Estimates from a network trained on simulations for real and hypothetical materials.

When Sb and Cu on each other's sites in tetragonal Cu3SbS4 (#121) (charge: 0) is calculated with ML-DFT-r2SCAN, the antisite pair formation energy (nearby sites) is 1.94 eV.
We ran ML-DFT-r2SCAN on Y and W on each other's sites in rhombohedral WY6O12 (#148) (charge: 0) and found that its antisite pair formation energy (nearby sites) is 1.73 eV.
We ran ML-DFT-r2SCAN on Mn and Ru on each other's sites in cubic Ru2Mn2O7 (#227) (charge: 0) and found that its antisite pair formation energy (nearby sites) is 0.97 eV.
When Ga and Zn on each other's sites in tetragonal BiGa2Zn2 (#139) (charge: 0) is calculated with ML-DFT-r2SCAN, the antisite pair formation energy (nearby sites) is 0.19 eV.
When Ru and Ba on each other's sites in trigonal Ru2ZnBa3O9 (#164) (charge: 0) is calculated with ML-DFT-r2SCAN, the antisite pair formation energy (nearby sites) is 6.25 eV.
When Ti and Be on each other's sites in triclinic Be2Ti3Ca4O12 (#1) (charge: 0) is calculated with ML-DFT-r2SCAN, the antisite pair formation energy (nearby sites) is 0.76 eV.
We ran ML-DFT-r2SCAN on Zn and Ba on each other's sites in orthorhombic ZnBa2Sb2 (#72) (charge: 0) and found that its antisite pair formation energy (nearby sites) is 3.49 eV.
When La and Ti on each other's sites in hexagonal Bi5TiLa3 (#193) (charge: 0) is calculated with ML-r2SCAN+rVV10, the antisite pair formation energy (nearby sites) is 2.75 eV.
We ran ML-DFT-r2SCAN on Hg and Mg on each other's sites in Mg30HgZnO32 (P4/mmm) (charge: 0) and found that its antisite pair formation energy (nearby sites) is 0.42 eV.
When Ti and Si on each other's sites in triclinic TiSiSe3 (#2) (charge: 0) is calculated with ML-DFT-r2SCAN, the antisite pair formation energy (nearby sites) is 1.81 eV.
We ran ML-DFT-r2SCAN on B and Nb on each other's sites in cubic Co21Nb2B6 (#225) (charge: 0) and found that its antisite pair formation energy (nearby sites) is 2.22 eV.
When Ga and In on each other's sites in Zn2In3Ga9 (Immm) (charge: 0) is calculated with ML-DFT-r2SCAN, the antisite pair formation energy (nearby sites) is 0.06 eV.
We ran ML-DFT-r2SCAN on Lu and P on each other's sites in monoclinic LuPO4 (#13) (charge: 0) and found that its antisite pair formation energy (nearby sites) is 6.13 eV.
When Mo and Ir on each other's sites in hexagonal Al3IrMo (#189) (charge: 0) is calculated with ML-DFT-r2SCAN, the antisite pair formation energy (nearby sites) is 0.50 eV.
We ran ML-DFT-r2SCAN on Pd and Ge on each other's sites in hexagonal PdEr2Ge3 (#194) (charge: 0) and found that its antisite pair formation energy (nearby sites) is 1.09 eV.
We ran ML-DFT-r2SCAN on As and Ir on each other's sites in cubic IrAs (#221) (charge: 0) and found that its antisite pair formation energy (nearby sites) is 1.65 eV.